Output of a DFT surrogate for known or invented materials (not calculations):

Compound; Symmetry; Method; m_e* [m0]
Sr4Sb2O; I4/mmm, no. 139; ML-r²SCAN+rVV10, without spin-orbit coupling, over all directions; 0.27